Estimates only: a machine-learned model predicted what each named method would give, and no value below is a calculation or measurement. Some random noise has been added.

Result for substitutional Zn on the Ti site in the first coordination shell of a single Ag interstitial in anatase TiO2, ML-predicted HSE06 level, association energy (energy released on pairing, with all species neutral): about 3.6 eV.
The minimum segregation energy (interface minus semiconductor interior, at the most favourable site) obtained with ML-predicted r2SCAN for a single Sc interstitial at the boundary between Si(001) and a film of Hf2Ni (relaxed from COD 1524523) (remark: an idealized interface) is -3.4 eV.
Estimated pair binding strength (energy by which the neutral pair lies below its separate neutral constituents) for the 1NN complex of Ru on a host lattice site with substitutional Nb in germanium (ML-predicted HSE06): 1.47 eV.
With exchange and correlation described by ML-predicted r2SCAN, the best-site segregation energy for C on a host lattice site located at the Ge(001)/amorphous SiO2 boundary (remark: an idealized interface; a learned potential made the glass) is -0.5 eV.
Method: ML-predicted r2SCAN+rVV10; property: relaxed separation work; structure: the Ta(110)/Ta2O5(100) (B-type pentoxide structure) interface with N at an areal density of 8.7 nm^-2 (remark: this method failed a lab check: a work of adhesion's change between two substrates); value: 1.9 J/m2.
We consider In on the Si sublattice at the junction of amorphous Al2Mg2O5 and Si(001) (remark: an idealized interface; a learned potential made the glass), for which the ML-predicted r2SCAN interface segregation energy (referenced to the dopant inside the semiconductor, negative if the best interface site attracts it) is -0.7 eV.
Question: For the nearest-neighbour configuration of interstitial Zn and one Y atom in place of a host Ge atom in SiGe (F-43m), what is the binding energy (neutral pair relative to its separate neutral parts, positive if bound) in ML-predicted HSE06? Answer: 3.6 eV.
ML-predicted r2SCAN | Ag at an interstitial site located at the Si(111)/La4Rh3 boundary (remark: an idealized interface) | interface segregation energy (lowest-energy interface site minus semiconductor bulk site) | about -2.4 eV
The value we adopt for the ML-predicted r2SCAN relaxed work of adhesion of the Au(001)/rhombohedral MoB2-type MoB2(10-14) interface after the addition of 0.44 ML of O (remark: not checked against measurements) is 0.5 J/m2.
The ML-predicted r2SCAN functional places the relaxed work of adhesion for W(110) in contact with rock salt-type NbN(110) across an interface containing 9.7 atoms/nm² of O (remark: not checked against measurements) at about 0.9 J/m².
The ML-predicted r2SCAN+rVV10 result for the work of separation (relaxed separated slabs minus the joined interface, per unit area, with the impurity on its preferred side) of K(110) bonded to TaN-ended TaN(10-11) (tungsten carbide structure) with S at an areal density of 6.5 nm^-2 in between (remark: this method has passed no lab check, and failed one on pairs that react) is 1.6 J/m².
For Au at an interstitial site directly beside the Si_Al substitutional defect in α-Al2O3, the binding energy (drop in energy from two distant neutral defects to one neutral pair) expected from ML-predicted HSE06 is about 4.41 eV.
The ML-predicted HSE06 defect-pair binding energy (all species neutral, positive for attraction) for the Ta_Ge substitutional defect directly beside the F-on-Ge substitution in germanium is 1.9 eV.
With exchange and correlation described by ML-predicted r2SCAN+rVV10, the relaxed work of adhesion for V(110)/V-ended 211 MAX-type V2AlC(0001) with 1.3e15 atoms/cm² of Cl between film and substrate (remark: this method has passed no lab check, and failed one on pairs that react) is 2.4 J/m².
For the complex binding energy (sum of the two neutral formation energies minus that of the neutral pair) for interstitial vanadium as a nearest neighbour of the Li-on-Zn substitution in zinc-blende ZnS, the ML-predicted HSE06 value is 4.1 eV.
